Q: What does ML-r²SCAN+rVV10 with HSE06 band edges give for orthorhombic K<sub>2</sub>PtS<sub>2</sub> (011) covered by cubic SrO (100), lattice match 2?
A: The valence offset (film less substrate) is -1.10 eV.

Task: estimate the ML-r²SCAN+rVV10 with HSE06 band edges result for trigonal La<sub>2</sub>O<sub>3</sub> (0001) covered by hexagonal SrCuAs (0001).
Answer: valence offset (film less substrate) 4.52 eV

Task: estimate the ML-r²SCAN+rVV10 with HSE06 band edges result for rhombohedral RbLuO<sub>2</sub> (10-11) covered by cubic BAs (110).
Answer: valence offset (film less substrate) 1.63 eV

Task: estimate the ML-r²SCAN+rVV10 with HSE06 band edges result for SiO<sub>2</sub> (001) (I-42d) covered by monoclinic Ca<sub>3</sub>WO<sub>6</sub> (010).
Answer: valence offset (film less substrate) 1.50 eV

Task: estimate the ML-r²SCAN+rVV10 with HSE06 band edges result for cubic Si (110) covered by trigonal MgBr<sub>2</sub> (0001), lattice match 2.
Answer: valence offset (film less substrate) -2.68 eV

Task: estimate the ML-r²SCAN+rVV10 with HSE06 band edges result for Fm-3m BaF2(111) on I-42d CuGaS2(101).
Answer: valence offset (film less substrate) -4.26 eV

Task: estimate the ML-r²SCAN+rVV10 with HSE06 band edges result for tetragonal ZnGeP<sub>2</sub> (110) covered by rhombohedral RbLuO<sub>2</sub> (10-11).
Answer: valence offset (film less substrate) -1.87 eV

Task: estimate the ML-r²SCAN+rVV10 with HSE06 band edges result for rhombohedral Sr<sub>2</sub>NBr (10-14) covered by cubic LiF (100).
Answer: valence offset (film less substrate) -5.63 eV

Q: What does ML-r²SCAN+rVV10 with HSE06 band edges give for orthorhombic GdAlO<sub>3</sub> (100) covered by cubic ThNiSn (110), lattice match 2 (remark: 4f levels left out)?
A: The valence offset (film less substrate) is 4.18 eV.

Task: estimate the ML-r²SCAN+rVV10 with HSE06 band edges result for P63/mmc MoS2(0001) on Fm-3m K2SiF6(110).
Answer: valence offset (film less substrate) 4.78 eV

Q: What does ML-r²SCAN+rVV10 with HSE06 band edges give for orthorhombic Sr<sub>2</sub>Nb<sub>2</sub>O<sub>7</sub> (010) covered by cubic InAs (110), lattice match 2?
A: The valence offset (film less substrate) is 3.31 eV.

Task: estimate the ML-r²SCAN+rVV10 with HSE06 band edges result for HgAl<sub>2</sub>O<sub>4</sub> (110) (Fd-3m) covered by trigonal Si<sub>3</sub>N<sub>4</sub> (10-10).
Answer: valence offset (film less substrate) 0.96 eV